* triclinic C₁₆H₈Sn₄I₂N₂O₂ (P1̄): ML-r²SCAN+rVV10 hole mass 2.23 m_e
* triclinic In1 Se16 Ta5 Zr4 (P1̄): ML-r²SCAN+rVV10 hole mass 1.65 m_e
* monoclinic Br6 Cs3 Rb2 Tl1 (C2/m): ML-r²SCAN+rVV10 hole mass 5.7 m_e
* BaSr3In2O6Cl2 (P21): ML-r²SCAN+rVV10 hole mass 1.82 m_e
* orthorhombic Br3 Cl1 Cs2 Pd1 (Amm2): ML-r²SCAN+rVV10 hole mass 7.1 m_e
* orthorhombic Mn2 O7 Ra3 (Cmc2₁): ML-r²SCAN+U hole mass 8.1 m_e
* cubic As1 Cl6 Fr2 Na1 (Fm3̄m): ML-r²SCAN+rVV10 hole mass 2.49 m_e
* trigonal B1 Li11 Na1 P4 Sb1 (P3m1): ML-r²SCAN+rVV10 hole mass 0.72 m_e
* triclinic C₁₂H₁₁NTe₄ (P1̄): ML-r²SCAN+rVV10 hole mass 1.96 m_e
* TlLiHgSe2 (I-4m2): ML-r²SCAN+rVV10 hole mass 0.64 m_e
* orthorhombic Be1 Fe1 O1 S1 (P2₁2₁2₁): ML-DFT (r2SCAN) hole mass 12.1 m_e
* orthorhombic P1 S4 Zn1 (Pna2₁): ML-r²SCAN+U hole mass 2.33 m_e
* monoclinic C₁₄H₁₃ISb₂O₅ (Cc): ML-r²SCAN+rVV10 hole mass 7.8 m_e
* tetragonal Ag2 Mg1 Sn1 Te4 (I4̄2m): ML-r²SCAN+rVV10 hole mass 0.55 m_e
* orthorhombic Ca1 F5 Sb1 (Cmcm): ML-r²SCAN+rVV10 hole mass 3.8 m_e
* tetragonal F18 K6 Nb1 Ta2 (P4₂): ML-DFT (r2SCAN) hole mass 37 m_e
* SrTeO4 (Pbcn): ML-DFT (r2SCAN) hole mass 4.5 m_e
* monoclinic Cs3 Cu1 Li2 Te3 (P2₁): ML-r²SCAN+rVV10 hole mass 1.68 m_e
* monoclinic C₂H₇Cl₂MnSbO₂ (C2/c): ML-r²SCAN+U+rVV10 hole mass 8.5 m_e
* orthorhombic Be1 Cd2 Te3 (Cmc2₁), carriers: holes: ML-HSE06 with spin-orbit coupling where it matters, averaged at 300 K, over all directions HSE06 mean hole effective mass mh* 0.52 m_e
* hexagonal B1 Mg3 N3 (P6₃/m): ML-DFT (r2SCAN) hole mass 1.97 m_e
* trigonal Ge1 O6 Si1 Sn1 (P312): ML-DFT (r2SCAN) hole mass 2.63 m_e
* Be4B2S6O25 (P-3): ML-r²SCAN+U hole mass 13.8 m_e
* HgBeS2 (I-42d): ML-DFT (r2SCAN) hole mass 0.89 m_e